Machine-learning estimates, not calculations

surrogate HSE06 gives the Cl_O–In_Al complex in alpha-alumina in R-3c, No. 167 a complex binding energy (energy released on pairing) for neutral pair from neutral constituents of 1.22 eV. surrogate HSE06 predicts that In on Hf's site next to a vacancy of Hf in monoclinic HfO2 in P21/c has a complex binding energy (energy released on pairing) for neutral pair from neutral constituents of 0.8 eV. ML-predicted r2SCAN predicts that carbon-vacancy-assisted migration of carbon-site tungsten in silicon carbide in P6₃mc, No. 186 (4H, +3 charge state) has a migration barrier of 5.2 eV. estimated HSE06 gives the Hf_Ga–Zr_Ga complex in wurtzite gallium nitride in P6₃mc, No. 186 a complex binding energy (energy released on pairing) for Fermi level at the conduction band minimum of -0.19 eV.